crystal  symmetry  case  theory  surface energy [J/m²]
Dy2Ag2Sn  C2/c  (010) surface  ML-r2SCAN  1.13
Ag3Ga2InTe12Zn6(001) slab  I-42m, #121  -  ML-r2SCAN+rVV10  0.50
Ba2H9RbSr2(10-14) slab  R-3m, #166  -  ML-r2SCAN+rVV10  0.47
NaAc2TaO6  P3  (10-12) surface  ML-r2SCAN  0.99
BaIn4PdPt2(0001) slab  R-3m, #166  -  ML-r2SCAN  0.71
Al2IrNb(102) slab  P4/mmm, #123  -  ML-r2SCAN+rVV10  2.36
Al13Zn16(211) slab  I-43m, #217  -  ML-r2SCAN  0.78
Fe8Zn2Sn  C2/m  (20-1) surface  ML-r2SCAN  1.67
Al3C6Ta6TiZr2(100) slab  I4/mmm, #139  -  ML-r2SCAN  2.06
As3CaKNaTa(010) slab  Pnma, #62  -  ML-r2SCAN  0.34
MgB4 (magnesium tetraboride)  P6/mmm, #191  (10-10) slab  ML-r2SCAN+rVV10  2.42
TiS  P-6m2  (20-21) surface  ML-r2SCAN+rVV10  1.98
Be3CdTe4(001) slab  I-42m, #121  -  ML-r2SCAN+rVV10  0.67
Tl2SrO2  R-3m  (01-12) surface  ML-r2SCAN  0.27
CoEuH3(110) slab  Pm-3m, #221  -  ML-r2SCAN  1.15
AlHfTaO6  P42nm  (100) surface  ML-r2SCAN  1.37
AgSc3Te8Y2(10-11) slab  P6_322, #182  -  ML-r2SCAN+rVV10  0.60
As2PbSe4(10-1) slab  C2/m, #12  -  ML-r2SCAN+rVV10  0.25
GaInTe(11-21) slab  P3m1, #156  -  ML-r2SCAN  0.27
Ba4Br4Si(31-1) slab  C2/m, #12  -  ML-r2SCAN+rVV10  0.32
CdSiTb(10-12) slab  P6_3/mmc, #194  -  ML-r2SCAN  1.05
Al2Cd2Cs(103) slab  I4/mmm, #139  -  ML-r2SCAN+rVV10  0.53
Cd2HgIn4S9(10-1) slab  P1, #1  -  ML-r2SCAN+rVV10  0.60
Ba6Mn15O23Sr(100) slab  Pnma, #62  -  ML-r2SCAN  0.97
K2O12S3SeSr3(100) slab  C2/c, #15  -  ML-r2SCAN  0.37
Ca2GaSbO6  I4/m  (310) surface  ML-r2SCAN  1.48
Mn4O9Tl2(101) slab  C2/c, #15  -  ML-r2SCAN  0.69
BiSe2  C2/m  (31-2) surface  ML-r2SCAN+rVV10  0.41
CF3N2(101) slab  Pmmn, #59  -  ML-r2SCAN+rVV10  0.10
Bi8Cd3Se3Te12(103) slab  Imma, #74  -  ML-r2SCAN+rVV10  0.41
Nb6Ru2SbSn5(0001) slab  R-3, #148  -  ML-r2SCAN  1.21
Sr6In6AgAu  C2/m  (110) surface  ML-r2SCAN  0.61